Na3HfF7 in Cm
functional: ML-HSE06 hybrid DFT
high-frequency dielectric constant: 1.91

monoclinic PuLa₂Rb₂Te₆ in C2/m, No. 12
functional: ML-r2SCAN+rVV10
predicted E_gap: 0.46 eV

amorphous In54Ga24Si22 oxide
functional: ML-r2SCAN meta-GGA
remark: a learned potential made the glass
ε(0): 12.0

amorphous As₇Se₅₁S₄₂ (at.%)
functional: ML-r2SCAN+rVV10
remark: a learned potential made the glass
dens.: 3.32 g/cc

junction between In₀.₂₅Al₀.₅Ga₀.₂₅N and AlN, coherently strained to (101̄0)-oriented GaN
functional: ML-HSE06 with spin–orbit coupling
remark: this method failed a lab check
barrier height for electrons going from In₀.₂₅Al₀.₅Ga₀.₂₅N to AlN: 1.34 eV

hexagonal Th₇Te₁₂ in P6̄, No. 174
functional: ML-GGA-PBEsol
electrical resistivity at 300 K: 166 uOhm cm

cubic MgRb₂F₆ in Fm3̄m, No. 225
functional: ML-r2SCAN meta-GGA
valence-band hole effective mass: 13.5 m_e

monoclinic Na₃Se₄ in Pm, No. 6, (010) facet
functional: ML-r2SCAN meta-GGA
r2SCAN E_ad(CH₃): 1.05 eV

orthorhombic HgGdFrSe₃ in Cmcm, No. 63
functional: ML-r2SCAN+rVV10
modulus of rigidity (G): 15.9 GPa

RbFr3Mn4S6 in R3
functional: ML-r2SCAN meta-GGA
high-frequency dielectric constant ε_∞ (r2SCAN): 4.44

beta-HfB₂O₅
functional: ML-r2SCAN meta-GGA
m_e*: 2.51 m_e

monoclinic In₂HoNa₃SiGe₂O₁₂ in Cm, No. 8
functional: ML-r2SCAN meta-GGA
valence-band hole effective mass: 4.8 m_e

Sb2MnFeO6 in P1
functional: ML-r2SCAN+U
m_e*: 1.18 m_e

trigonal CuYTe₂ in P3m1, No. 156, Sb atom occupying a Te lattice site
functional: ML-r2SCAN+rVV10 with HSE06 band edges
remark: further charges may be stable
acceptor ionization energy (0/-): 0.02 eV

Co(0001)/ZrC(110)
functional: ML-r2SCAN+rVV10
remark: this method failed a lab check
work of separation: 4.13 J/m²

AuYS2 in R-3m, at 300 K
functional: ML-r2SCAN meta-GGA
phonon thermal conductivity of the isotopically pure crystal: 6.4 W/(m K)

rhombohedral lithium osmate in R3̄, No. 148, (0001) facet
functional: ML-r2SCAN meta-GGA
IP: 4.86 eV

ZrSiS contact to 1L WS₂
functional: ML-r2SCAN+rVV10 with HSE06 band edges
remark: this method failed a lab check
n-SBH: 1.09 eV

MnPtTeO6 in P-31c
functional: ML-r2SCAN+U
valence-band hole effective mass: 4.9 m_e

cubic Ti₃InN(111) with a cubic YIr₂(110) overlayer
functional: ML-r2SCAN+rVV10
remark: this method failed a lab check
work of separation: 4.81 J/m²

bilayer LaAgSb₂Se₆
functional: ML-r2SCAN+rVV10
remark: this method failed a lab check
work of separation: 0.353 J/m²

amorphous Ta oxynitride with 35% N
functional: ML-r2SCAN with HSE06's shift
remark: a learned potential made the glass; this method failed a lab check
predicted optical band gap (Tauc): 3.37 eV

Mg8Cd3O11 in R-3m
functional: ML-r2SCAN meta-GGA
predicted E_gap: 2.60 eV

Mg5Ta5Sb3O25 in P2/c
functional: ML-r2SCAN meta-GGA
high-frequency dielectric constant: 4.06

tetragonal SnGa₂Te in I4̄2d, No. 122
functional: ML-r2SCAN+rVV10
valence-band hole effective mass: 0.35 m_e

tetragonal Cu₂LaNa in P4/nmm, No. 129, (112) facet
functional: ML-r2SCAN meta-GGA
surface energy: 0.59 J/m²

junction between GaAs₀.₅Sb₀.₅ and AlAs₀.₆₂₅P₀.₃₇₅, coherently strained to (001)-oriented CdS
functional: ML-HSE06 with spin–orbit coupling
remark: this method failed a lab check
barrier height for electrons going from GaAs₀.₅Sb₀.₅ to AlAs₀.₆₂₅P₀.₃₇₅: -0.11 eV

BaSmGe2Pd2 in Pnma
functional: ML-r2SCAN meta-GGA
bulk modulus B_0: 73 GPa

tetragonal Zr₃CZn₂ in P4mm, No. 99, (102) facet
functional: ML-r2SCAN meta-GGA
surface energy: 1.84 J/m²

Cs3TlY2Te6 in C2/c, (010) surface
functional: ML-r2SCAN meta-GGA
surface energy: 0.19 J/m²

MgV2O6 in C2/c, (110) surface, from the bulk band edges
functional: ML-r2SCAN+U
IP: 9.15 eV

GaAlSb2 in R3m, Si on Al's site
functional: ML-DD-RSH-CAM
remark: further charges may be stable
(+/0) level relative to the valence band maximum: 1.15 eV